crystal & symmetry & system & theory & diffusion barrier [eV] \\
\hline
GaZnAgO$_{3}$ & Cm, no. 8 & Ag interstitial migration, ion charge: 1, path: the easiest & ML-HSE06 on a learned potential's paths & 0.01 \\
Bi$_{3}$LaGe$_{5}$HBO$_{17}$ & P1, no. 1 & V$_{Ge}$ migration, ion charge: 2, path: the easiest & ML-r2SCAN on a learned potential's paths & 1.80 \\
calcium sulphide & Pnma, no. 62 & V$_{S}$ migration, ion charge: -2, path: the easiest & ML-r2SCAN+rVV10 on a learned potential's paths & 1.55 \\
Pr2US5 & Pnma & S migration by the interstitial mechanism, path: the easiest & ML-r2SCAN+rVV10 on a learned potential's paths & 0.44 \\
Bi$_{2}$OS$_{2}$ & P4/nmm, no. 129 & V$_{Bi}$ migration, ion charge: 3, path: the easiest & ML-HSE06 on a learned potential's paths & 0.77 \\
Nb4N5 & I4/m & N migration by the vacancy mechanism, path: the easiest & ML-r2SCAN on a learned potential's paths & 2.84 \\
Ti5Rh3Al & P63/mcm & Ti migration by the interstitial mechanism, path: the easiest & ML-r2SCAN on a learned potential's paths & 0.36 \\
KAsS$_{2}$ & Cc, no. 9 & K interstitial migration, ion charge: 1, path: the easiest & ML-r2SCAN on a learned potential's paths & 0.20 \\
iron sesquioxide & C2/m, no. 12 & V$_{O}$ migration, ion charge: -2, path: the easiest & ML-r2SCAN on a learned potential's paths & 0.90 \\
Li3NpS4 & P2/c & Li migration by the vacancy mechanism, charge: 2, path: the easiest & ML-HSE06 on a learned potential's paths & 0.39 \\
Cu$_{3}$GeO$_{4}$ & P$\bar{3}$m1, no. 164 & V$_{Cu}$ migration, ion charge: 1, path: the easiest & ML-r2SCAN on a learned potential's paths & 0.57 \\
GaCa$_{6}$N$_{5}$ & P6$_{3}$/mcm, no. 193 & V$_{Ca}$ migration, ion charge: 2, path: the easiest & ML-r2SCAN on a learned potential's paths & 1.06 \\
Pd$_{3}$CuAl$_{2}$BeLa & P3m1, no. 156 & V$_{Pd}$ migration, path: the easiest & ML-r2SCAN on a learned potential's paths & 1.52 \\
Zr$_{2}$V$_{2}$C$_{3}$ & C2/m, no. 12 & C interstitial migration, path: the easiest & ML-r2SCAN on a learned potential's paths & 1.88 \\
Be3CrN4 & Pmn21 & Be migration by the interstitial mechanism, charge: 2, path: the easiest & ML-r2SCAN on a learned potential's paths & 0.70 \\
Cr$_{7}$N$_{2}$O$_{17}$ & P2$_{1}$2$_{1}$2, no. 18 & V$_{O}$ migration, ion charge: -2, path: the easiest & ML-r2SCAN+U+rVV10 on a learned potential's paths & 0.94 \\
Al$_{4}$Ti$_{3}$ & Immm, no. 71 & V$_{Al}$ migration, path: the easiest & ML-r2SCAN on a learned potential's paths & 0.66 \\
SnCl2 & Pnma & Cl migration by the vacancy mechanism, charge: -1, path: the easiest & ML-r2SCAN+rVV10 on a learned potential's paths & 0.25 \\
CaNi2Fe(AsO4)3 & Imma & Ca migration by the vacancy mechanism, charge: 2, path: the easiest & ML-r2SCAN+U on a learned potential's paths & 1.00 \\
Ca5Sn2As6 & Pbam & Ca migration by the interstitial mechanism, charge: 2, path: the easiest & ML-HSE06 on a learned potential's paths & 0.72 \\
CoN2 & P-3m1 & N migration by the vacancy mechanism, charge: -2, path: the easiest & ML-HSE06 on a learned potential's paths & 1.34 \\
Cu$_{3}$Ca$_{2}$O$_{5}$ & Cmmm, no. 65 & V$_{Ca}$ migration, ion charge: 2, path: the easiest & ML-r2SCAN on a learned potential's paths & 1.89 \\
Ti$_{4}$O & P2/c, no. 13 & O interstitial migration, path: the easiest & ML-r2SCAN on a learned potential's paths & 1.98 \\
BAsO4 & C2221 & O migration by the vacancy mechanism, charge: -2, path: the easiest & ML-r2SCAN on a learned potential's paths & 1.10 \\